* Ti$_4$Ga$_2$As$_3$Rh$_{12}$ (Fd-3m): ML-r²SCAN energy of the lowest plasmon mode 18.0 eV
* Sr$_2$RhGa$_6$ intermetallic (C2/m): ML-r²SCAN energy of the lowest plasmon mode 13.1 eV
* BaSr$_5$Bi$_5$As (barium strontium bismuth arsenide) (Immm): ML-r2SCAN+rVV10 energy of the lowest plasmon mode 8.9 eV
* Y$_4$Nb$_{10}$PC$_2$N$_9$ (I4mm): ML-r²SCAN energy of the lowest plasmon mode 17.6 eV
* Pd$_3$Ag$_2$Ga intermetallic (Cmmm): ML-r²SCAN energy of the lowest plasmon mode 13.0 eV
* Zr12InPb3Au2C4N2 (P-6m2): ML-r²SCAN energy of the lowest plasmon mode 14.9 eV
* YMg$_8$V$_4$ intermetallic (I4/mmm): ML-r²SCAN energy of the lowest plasmon mode 12.5 eV
* Mg$_2$Rh$_5$AlCu$_2$ intermetallic (P4/mbm): ML-r²SCAN energy of the lowest plasmon mode 16.5 eV
* Ti11Nb2Sb12Ir4 (R3m): ML-r²SCAN energy of the lowest plasmon mode 18.0 eV
* TiCo$_6$As$_4$ (titanium cobalt arsenide) (P-6m2): ML-r²SCAN energy of the lowest plasmon mode 21.2 eV
* Ta2BaPd (P4/mmm): ML-r²SCAN energy of the lowest plasmon mode 11.1 eV
* TiPt$_5$V$_2$ intermetallic (I4/mmm): ML-r²SCAN energy of the lowest plasmon mode 13.2 eV